# Approximate values from a learned model

ML-r2SCAN+rVV10 run on amorphous Hf70P24Zr6 oxide (remark: a learned potential made the glass) finished: Young's modulus = 111 GPa
ML-r2SCAN+rVV10 run on a-AlBOxNy (Al:B = 66:34, O:N = 69:31) (remark: a learned potential made the glass) finished: Young's modulus = 150 GPa
ML-r2SCAN+rVV10 run on a-Si0.52In0.22La0.14Hf0.12O1.82 (remark: a learned potential made the glass) finished: Young's modulus = 82 GPa
ML-r2SCAN+rVV10 run on a-Ti0.6Hf0.4O2 (remark: a learned potential made the glass) finished: Young's modulus = 134 GPa
ML-r2SCAN+rVV10 run on a-As0.2Sb0.08Te0.41Se0.31 (remark: a learned potential made the glass) finished: Young's modulus = 18 GPa
ML-r2SCAN+rVV10 run on a-BaSiOxNy (Ba:Si = 60:40, O:N = 50:50) (remark: a learned potential made the glass) finished: Young's modulus = 55 GPa
ML-DFT-r2SCAN run on Co0.75Ga0.14Fe0.07Nb0.04 amorphous alloy (remark: a learned potential made the glass; the modulus is about 15% above a fully relaxed glass's) finished: Young's modulus = 147 GPa
ML-DFT-r2SCAN run on Hf0.55Nb0.45 amorphous alloy (remark: a learned potential made the glass; the modulus is about 15% above a fully relaxed glass's) finished: Young's modulus = 87 GPa